At the ML-HSE level, amorphous As15Al6S79 (remark: a learned potential made the glass) shows a predicted E$_{g}$ (without band tails) of 2.75 eV.